Estimates, from a fitted model

For each compound: ML-estimated fundamental gap [electron-volts]; ML-estimated heat of formation [eV/at.]
LiAlAs2S7 (P2_1/c) 2.52 -0.56
Sr1.95Ca0.05Si 1.14 -0.42
Rb2Dy2Ti3S10 1.17 -1.76
CaSnHgS4 2.49 -0.95
Er0.1La0.9F3 8.66 -4.43
F6MgZr 9.41 -3.97
Tl2HgGeSe4 1.31 -0.34
Cu2GeSb2S6 1.52 -0.36
Tl2ZnS2 1.83 -0.54
Al0.9Y0.1N 5.06 -1.63
Be0.07Cd0.93Te 1.67 -0.49
Pd2CdSe3 0.72 -0.43
GaCuSeO 1.59 -1.03
LiZn2FeO4 2.57 -1.85
Ga4SiC4 (P6_3mc) 2.06 0.07
Cs3As2I9 1.97 -0.89
Ge0.98Sn0.02S2 (P2_1/c) 3.43 -0.43
Ga0.37In1.63S3 2.37 -0.80
Cs3Mg0.4Ca0.6H5 4.10 -0.39
Al0.81Lu0.19PO4 7.95 -3.07
Cd3AsBr3 2.15 -0.75
K3LaCl6 (Fm-3m) 6.41 -2.42
Bi0.8As0.2PO4 4.03 -2.05
SnNiO3 (R3c) 2.75 -1.67